Estimates, from a fitted model

Columns: ML-estimated total thermal conductivity [W/(m K)]; ML-estimated Young's modulus E [gigapascals]; ML-estimated Debye temperature θ_D [kelvin]; ML-estimated melting point [K]
CdLu₂Pt₂S₆: 2.25 75 219 1590
O₆W₂Zr: 6.1 260 490 2076
Ga₀.₆₇In₀.₃₃Sb: 7.2 70 242 860
Ag₃AuO₃: 1.46 41.7 169 939
KO₈Sb₅: 1.71 42.2 235 962
Ca₁.₀₀₄Mg₀.₉₈₂Mn₀.₀₀₃Fe₀.₀₁₁Si₀.₂C₁.₈O₆ (#148): 5.00 122 583 1303
Pd₃Sb₄Zr₃: 2.97 136 280 1704
AgF4Lu0.78Y0.22: 1.14 73 279 1110